Crystal  Theory  Remark  Electron barrier from the first layer into the second layer [eV]
In₀.₆₈₇₅Al₀.₃₁₂₅As₀.₁₈₇₅P₀.₈₁₂₅/In₀.₈₇₅Ga₀.₁₂₅As₀.₈₁₂₅P₀.₁₈₇₅ heterojunction, (001) orientation, at the in-plane lattice constant of In₀.₃₇₅Al₀.₆₂₅As  ML-HSE06 + SOC  this method failed a lab check  -0.71